Estimates, from a fitted model

Columns: ML-estimated volume per atom [Å³]; ML-estimated bulk modulus [GPa]
CeN5BrO11 is 15.2 17.1
PrGa3(CrO3)4 is 10.2 218
Ga0.3In0.7Ta4S8 is 19.8 87
Rb3Ti2I9 is 41 11.6
Si8H4Cl2IN2 is 19.8 22.9
K2Sn(BiS3)2 is 27 29.2
Li2Si0.05Ge0.95W3O8 is 10.7 145
H6O2TeSBr2 is 15.4 12.9
BaMnSiO4 is 14.8 86
K2SrCuN6Li12 is 13.4 48.8
YbNiH3 is 8.8 96
TlNdTe2 is 35 30.8
Zn0.98Ca0.02O is 12.2 138
Mg4GaTe3 is 28 38.1
MgNiSb3 is 22 78
I4Zr is 41 11.1